| Compound | Space group | Method | K_0 [GPa] |
|---|---|---|---|
| Gd3AsO7 | Pnma, no. 62 | ML-r²SCAN | 153 |
| Zr5Fe4Ru | P4/mmm, no. 123 | ML-r²SCAN | 134 |
| Ta3Bi | R-3c | ML-GGA-PBEsol | 161 |
| MgSc6ZnCuIr4 | P4mm | ML-r²SCAN | 124 |
| Tb6Pt13Ga4 | I4/m, no. 87 | ML-r²SCAN | 150 |
| La2C | R-3m | ML-r2SCAN+D4 | 34.4 |
| Ag2BeGeO4 | C2221, no. 20 | ML-r²SCAN | 125 |
| YbPdAl | Pnma | ML-r²SCAN | 88 |